Surrogate-model predictions

wurtzite zinc monoxide, aluminum diffusing interstitially, q = +1 by surrogate r2SCAN meta-GGA => migration barrier 1.14 eV
2H-moly disulfide (space group P6_3/mmc, hexagonal), nickel–fluorine complex (Ni_i–F_S) by ML-estimated HSE06 hybrid DFT => binding energy of the complex (isolated defects minus complex) for neutral defects 0.49 eV
4H-carborundum, nitrogen–magnesium complex (N_i–Mg_Si) by ML-HSE06 hybrid DFT => binding energy of the complex (isolated defects minus complex) for (Mg_Si–N_i)^× from Mg_Si′ + N_i^• 2.12 eV
monoclinic hafnium(IV) oxide (space group P2_1/c, monoclinic), sulfur–rhenium complex (S_O–Re_Hf) by ML-HSE06 hybrid DFT => binding energy of the complex (isolated defects minus complex) for Fermi level in the middle of the gap 0.6 eV
alpha-quartz GeO2 (space group P3121), Cl on O's site next to Y on Ge's site by ML-predicted HSE06 hybrid DFT => binding energy of the complex (isolated defects minus complex) for neutral defects 4.76 eV
ceria (ceric oxide), vacancy–chlorine complex (V_O–Cl_O) by estimated HSE06 hybrid DFT => binding energy of the complex (isolated defects minus complex) for (Cl_O–V_O)^••• from Cl_O^• + V_O^•• 0.3 eV
ordered zinc-blende In0.5Ga0.5As, nickel diffusing interstitially, q = +2 by surrogate r2SCAN meta-GGA => migration barrier 0.65 eV
wurtzite aluminium nitride (space group P6_3mc, hexagonal), lithium–silicon complex (Li_i–Si_Al) by estimated HSE06 hybrid DFT (remark: shallow levels aren't counted) => (2+/0) transition level above the valence band 4.53 eV
hexagonal lanthanum sesquioxide (space group P-3m1, trigonal), iron–fluorine complex (Fe_i–F_O) by ML-HSE06 hybrid DFT => binding energy of the complex (isolated defects minus complex) for (F_O–Fe_i)^•• from F_O^• + Fe_i^• -0.11 eV
diamond-cubic germanium (space group Fd-3m, cubic), tellurium–platinum complex (Te_Ge–Pt_Ge) by surrogate HSE06 hybrid DFT => binding energy of the complex (isolated defects minus complex) for (Pt_Ge–Te_Ge)^• from Pt_Ge′ + Te_Ge^•• 0.99 eV
rutile titanium(IV) oxide, manganese diffusing interstitially, q = +4 by ML-estimated HSE06 hybrid DFT => migration barrier 1.31 eV
3C-gallium monophosphide, nickel–vacancy complex (Ni_i–V_P) by ML-HSE06 hybrid DFT => binding energy of the complex (isolated defects minus complex) for neutral defects 1.35 eV
ZrO2 (space group P42/nmc), Sn migration by the interstitial mechanism, tetragonal, charge +4 by surrogate r2SCAN meta-GGA => migration barrier 2.58 eV
sinoite (disilicon dinitride oxide), carbon–barium complex (C_i–Ba_Si) by ML-predicted HSE06 hybrid DFT (remark: shallow levels aren't counted) => acceptor ionization energy (0/-) 2.73 eV
indium gallium zinc oxide (InGaZnO4) (space group P2/m, monoclinic), nitrogen–germanium complex (N_O–Ge_Zn), an ordered alloy by ML-estimated HSE06 hybrid DFT (remark: shallow levels aren't counted) => (6+/2+) transition level above the valence band 0.48 eV
bixbyite In2O3 (space group Ia-3), Hf on In's site next to interstitial Mn by surrogate HSE06 hybrid DFT => binding energy of the complex (isolated defects minus complex) for (Hf_In–Mn_i)^• from Hf_In^• + Mn_i^× 0.04 eV
fluorite-type calcium difluoride, vacancy-assisted diffusion of substitutional chlorine on fluorine sites, q = -1 by surrogate r2SCAN meta-GGA => migration barrier 3.27 eV
corundum aluminum(III) oxide, antimony diffusing interstitially, q = +3 by ML-predicted HSE06 hybrid DFT => migration barrier 2.97 eV
diamond cubic Si (space group Fd-3m), Re on Si's site next to interstitial Si by ML-estimated HSE06 hybrid DFT (remark: shallow levels aren't counted) => (2+/+) double donor level below the conduction band 1.14 eV
zinc-blende indium monophosphide, antimony–indium complex (Sb_In–In_P) by ML-estimated HSE06 hybrid DFT => binding energy of the complex (isolated defects minus complex) for Fermi level at the conduction band minimum 1.51 eV
β-Ga2O3 (space group C2/m), Li on Ga's site next to Mn on Ga's site by estimated HSE06 hybrid DFT => binding energy of the complex (isolated defects minus complex) for Fermi level at the conduction band minimum -0.87 eV
rhombohedral lanthanum aluminium oxide, germanium–germanium complex (Ge_La–Ge_La) by estimated HSE06 hybrid DFT (remark: shallow levels aren't counted) => (2-/4-) transition level above the valence band 4.96 eV
tetragonal tin(II) oxide, vacancy-assisted diffusion of substitutional sulfur on oxygen sites, q = +2 by ML-estimated HSE06 hybrid DFT => migration barrier 1.52 eV
hafnium(IV) silicate (HfSiO4) (space group I4_1/amd, tetragonal), germanium–iron complex (Ge_Hf–Fe_Hf) by surrogate HSE06 hybrid DFT => binding energy of the complex (isolated defects minus complex) for (Fe_Hf–Ge_Hf)′′ from Fe_Hf′′ + Ge_Hf^× 0.18 eV